Estimates from a network trained on simulations.

We ran ML-r²SCAN+rVV10 on a learned potential's paths on Zn vacancy (Va$_\text{Zn}$) diffusion in Zn$_2$SO [#115] (ion charge: 2, path: the easiest) and found that its activation barrier for hopping is 0.8 eV.

When interstitial Bi diffusion in Ba$_3$Bi$_4$ [#43] (ion charge: 3, path: the easiest) is calculated with ML-r²SCAN+rVV10 on a learned potential's paths, the activation barrier for hopping is 0.4 eV.

We ran ML-HSE06 on a learned potential's paths on O vacancy (Va$_\text{O}$) diffusion in NaCd$_7$Ge$_7$O$_{23}$ [#1] (ion charge: -2, path: the easiest) and found that its activation barrier for hopping is 0.9 eV.

We ran ML-r²SCAN on a learned potential's paths on La vacancy (Va$_\text{La}$) diffusion in lanthanum(III) telluride [#164] (ion charge: 3, path: the easiest) and found that its activation barrier for hopping is 1.4 eV.

When Te vacancy (Va$_\text{Te}$) diffusion in silicon ditelluride [#136] (ion charge: -2, path: the easiest) is calculated with ML-r²SCAN on a learned potential's paths, the activation barrier for hopping is 0.7 eV.

When Cu migration by the interstitial mechanism in CuZrLuTe4 [Imma] (path: the easiest) is calculated with ML-r²SCAN on a learned potential's paths, the activation barrier for hopping is 0.4 eV.

We ran ML-HSE06 on a learned potential's paths on Zn vacancy (Va$_\text{Zn}$) diffusion in SrLaZnSbO$_6$ [#7] (ion charge: 2, path: the easiest) and found that its activation barrier for hopping is 2.1 eV.

When interstitial Cu diffusion in Sr$_2$CuAsTe [#194] (ion charge: 3, path: the easiest) is calculated with ML-HSE06 on a learned potential's paths, the activation barrier for hopping is 0.4 eV.

When Zn vacancy (Va$_\text{Zn}$) diffusion in ordered Mg$_{0.2}$Zn$_{0.8}$Se [#160] (ion charge: 2, path: the easiest) is calculated with ML-HSE06 on a learned potential's paths, the activation barrier for hopping is 1.1 eV.

When Zn vacancy (Va$_\text{Zn}$) diffusion in PdZnIn [#139] (path: the easiest) is calculated with ML-r²SCAN on a learned potential's paths, the activation barrier for hopping is 0.7 eV.

When N vacancy (Va$_\text{N}$) diffusion in dimanganese nitride [#141] (path: the easiest) is calculated with ML-r²SCAN on a learned potential's paths, the activation barrier for hopping is 1.7 eV.

We ran ML-r²SCAN+rVV10 on a learned potential's paths on interstitial Zn diffusion in ScZnInSe$_4$ [#146] (ion charge: 2, path: the easiest) and found that its activation barrier for hopping is 0.7 eV.

We ran ML-r²SCAN on a learned potential's paths on Li vacancy (Va$_\text{Li}$) diffusion in lithium tantalate [#161] (ion charge: 1, path: the easiest) and found that its activation barrier for hopping is 1.4 eV.

When Mo migration by the interstitial mechanism in TbMoO4Cl [C2/m] (charge: 3, path: the easiest) is calculated with ML-r²SCAN on a learned potential's paths, the activation barrier for hopping is 1.1 eV.

We ran ML-r²SCAN on a learned potential's paths on Sr vacancy (Va$_\text{Sr}$) diffusion in Sr$_2$La$_3$ErPo$_8$ [#146] (ion charge: 2, path: the easiest) and found that its activation barrier for hopping is 1.4 eV.

When Li vacancy (Va$_\text{Li}$) diffusion in CsLiMo$_3$O$_{10}$ [#216] (ion charge: 1, path: the easiest) is calculated with ML-HSE06 on a learned potential's paths, the activation barrier for hopping is 1.1 eV.